These calculated values have been blurred a little, so none is exact.

Using approximate r2SCAN+rVV10 with HSE06 band edges, we find that the valence-band offset (Sb₂TeSe₂ minus SmSI) for R3m Sb2TeSe2(0001) on R-3m SmSI(0001) (remark: 4f levels left out) is 1.84 eV.
Method: approximate HSE06 + SOC; property: E_seg relative to the bulk; structure: S_Si in the film at the a-Ti₀.₅₀Si₀.₅₀/Si interface (wide sample 9, site 8, coordination: 5 Ti, 3 Si); value: about -2.4 eV.
Turning to amorphous Be0.7Y0.3O1.15 on GaN (remark: a learned potential made the glass), the approximate r2SCAN with hybrid band edges hole injection barrier amounts to 1.2 eV.
Question: For Ge on Y's site next to N on O's site in cubic Y2O3 (Ia-3), what is the (+/0) CTL above the VBM in approximate r²SCAN? Answer: about 1.2 eV.
As for substitutional Ta on the Sn site paired with substitutional Sb on the Sn site in rutile stannic oxide (P4₂/mnm), the binding energy of the complex (positive = bound) for neutral defects with approximate HSE comes out at -0.4 eV.
For Mg on In's site next to Sn on In's site in zinc-blende InP (F-43m), approximate HSE gives the binding energy of the complex (positive = bound) for neutral defects as about 1.93 eV.
For reference, the approximate HSE E_rel of an interstitial in bulk Si vs. the main interface site for the H interstitial at the interface between Si₀.₅Ge₀.₅ and the Si(001) substrate (1.69 x 10^14 cm^-2) (remark: the alloy is an ordered stand-in) is 0.0 eV.
The E_rel (replacing As, GaAs atomic layer 3, ref. main interface site) obtained with approximate HSE for substitutional Te on the As site at the AlAs/GaAs(001) interface (1.56 x 10^14 cm^-2) is 0.0 eV.
The binding energy of the complex (positive = bound) for neutral defects for a vacant Ga site paired with substitutional Al on the Ga site in GaN (gallium(III) nitride), according to approximate HSE, is about 0.3 eV.
Turning to H in an interstitial position paired with H in an interstitial position in wurtzite beryllia, the approximate HSE binding energy of the complex (positive = bound) for Fermi level at the valence band maximum amounts to -0.7 eV.
In the approximate r²SCAN description of Co migration by the vacancy mechanism in Rh (Fm-3m, fcc, on Rh's site, paired with a vacancy of Rh), the solute–vacancy pair binding energy (negative = repulsive) is about 0.01 eV.
We consider a vacant In site paired with substitutional Ga on the In site in bixbyite indium(III) oxide (Ia3̄), for which the approximate HSE binding energy of the complex (positive = bound) for neutral defects is 0.58 eV.
Estimated partitioning energy (bulk In₀.₅Ga₀.₅P minus bulk GaAs) for B in place of Ga or In at the interface of In0.5Ga0.5P on GaAs(001) (1.56×10¹⁴ per cm²) (approximate HSE): 0.0 eV.
The entry for migration of the Mn interstitial in Ge (germanium) (+2 charge state, unpaired electrons: 5) records the approximate HSE three-dimensional migration energy as about 1.33 eV.
